Approximate values: calculated results with some random noise added.

The approximate r2SCAN meta-GGA prediction for the E(dopant in In0.5Al0.5As) − E(dopant in In0.5Ga0.5As) of interfacial As-site Se in the In0.5Al0.5As/In0.5Ga0.5As(001) heterostructure (impurity sheet density 1.44×10¹⁴ cm⁻²) is about 0.2 eV.
The short answer is that the approximate HSE06 hybrid DFT E(dopant in In0.5Ga0.5As) − E(dopant in InP) for the copper interstitial at the interface between In0.5Ga0.5As and the InP(001) substrate (impurity sheet density 1.43×10¹⁴ cm⁻²) is about -0.1 eV.
Based on approximate HSE06 hybrid DFT, the relative solute energy in bulk Si0.75Ge0.25 (solute in bulk Si taken as zero) for As in place of Ge or Si at the interface of Si0.75Ge0.25 on Si(110) (1.19×10¹⁴ per cm²) (remark: the alloy is an ordered stand-in) is estimated at 0.00 eV.
For B in place of Al or Ga at the interface of AlAs on GaAs(001) (1.56×10¹⁴ per cm²), approximate HSE06 hybrid DFT gives the E(dopant in AlAs) − E(dopant in GaAs) as 0.34 eV.
In the case of the Si-on-Si0.75Ge0.25(001) heterojunction with Mg incorporated on an interfacial Ge or Si lattice site (impurity sheet density 1.66×10¹⁴ cm⁻²) (remark: the alloy is an ordered stand-in), the partition energy ΔE (in Si − in Si0.75Ge0.25) from approximate HSE06 hybrid DFT is 0.20 eV.
The approximate r2SCAN meta-GGA number for the relative solute energy in bulk Si0.5Ge0.5 (solute in bulk Si taken as zero) of Sn_Ge or Sn_Si at the Si0.5Ge0.5/Si(001) interface (impurity sheet density 1.69×10¹⁴ cm⁻²) (remark: the alloy is an ordered stand-in) is about 0.0 eV.
With the approximate HSE06 hybrid DFT functional, the E(dopant in Al0.5Ga0.5As) − E(dopant in GaAs) for interfacial As-site Sb in the Al0.5Ga0.5As/GaAs(001) heterostructure (impurity sheet density 1.56×10¹⁴ cm⁻²) works out to 0.2 eV.
With exchange and correlation described by approximate HSE06 hybrid DFT, the relative solute energy in bulk Si0.75Ge0.25 (solute in bulk Si taken as zero) for interstitial Li at the Si0.75Ge0.25/Si(110) interface (impurity sheet density 1.19×10¹⁴ cm⁻²) (remark: the alloy is an ordered stand-in) is about -0.1 eV.
For the relative solute energy in bulk Si0.75Ge0.25 (solute in bulk Si taken as zero) for In_Ge or In_Si at the Si0.75Ge0.25/Si(110) interface (impurity sheet density 1.19×10¹⁴ cm⁻²) (remark: the alloy is an ordered stand-in), the approximate r2SCAN meta-GGA value is -0.05 eV.
Entry for Ga replacing Ge or Si at the interface between Ge and the Si(110) substrate (impurity sheet density 1.59×10¹⁴ cm⁻²): approximate r2SCAN meta-GGA partition energy ΔE_part (in Ge relative to in Si) = -0.50 eV.
In the approximate HSE06 hybrid DFT description of Sc substituting for Al, Ga or In at the In0.5Al0.5As/In0.5Ga0.5As(001) interface (impurity sheet density 1.44×10¹⁴ cm⁻²), the E(dopant in In0.5Al0.5As) − E(dopant in In0.5Ga0.5As) is about -0.04 eV.
